Machine-learning estimates, not calculations

{"formula": "monoclinic HfO2", "case": "Nb_Hf-K_i complex", "xc": "surrogate HSE06", "fixed-charge binding energy (q = +2) [eV]": -0.06}